Estimated by a model fitted to DFT

formula  symmetry  system  functional  remark  result
alpha-quartz SiO2  P3221  substitutional S on the O sublattice paired with interstitial F  ML-predicted HSE06  shallow levels aren't counted  energy of the +3/+2 transition above the valence band top 0.12 eV
m-HfO2  -  nearest-neighbor pair of a copper interstitial and tungsten at a hafnium site  ML-predicted HSE06  shallow levels aren't counted  transition level for +1/0 relative to the VBM 4.42 eV
2H-WS2  -  Si atom occupying a W site next to interstitial Ni  ML-estimated HSE06  shallow levels aren't counted  transition level above valence band (0/-1) 0.56 eV
θ-Al2O3  -  1NN complex of N occupying one O site with C at an interstitial site  surrogate HSE06  shallow levels aren't counted  0/-1 ionization level above the VBM 4.37 eV
cubic Sc2O3  -  nearest-neighbour pair of Mn occupying one Sc site and the O vacancy  ML-predicted HSE06  shallow levels aren't counted  energy of the +4/+3 transition above the valence band top 0.06 eV
ZB InP  -  W_In substitution paired with Zn on the In site  ML-estimated HSE06  shallow levels aren't counted  +2/+1 level relative to the VBM 0.64 eV
4H-SiC  P63mc  F_i interstitial beside Sn on the C site  ML-estimated HSE06  shallow levels aren't counted  energy of the +3/+2 transition above the valence band top 0.14 eV
2H-WSe2  P63/mmc  Mg_W-Na_i pair  estimated HSE06  shallow levels aren't counted  ε(0/-1) above the valence band maximum 0.26 eV
Hf0.5Zr0.5O2 in hafnia's polar orthorhombic form, with Hf and Zr in alternate (001) planes  -  Cu interstitial beside C on the O site  ML-estimated HSE06  shallow levels aren't counted  transition level above valence band (+7/+5) 2.32 eV
c-Si  -  complex of one Li atom in an interstitial position and S on the Si sublattice at nearest-neighbour separation  estimated HSE06  shallow levels aren't counted  transition level above valence band (+2/+1) 0.06 eV
InGaZnO4  P2/m  Mg_In substitutional defect paired with substitutional Ta on the Zn site at nearest-neighbour distance, an ordered alloy  surrogate HSE06  shallow levels aren't counted  location of ε(+2/+1) above the valence band edge 2.7 eV
monoclinic ZrO2  -  1NN complex of the Se_O substitutional defect with Sc on the Zr sublattice  ML-HSE06  shallow levels aren't counted  E(+1/-1) − E_VBM 2.01 eV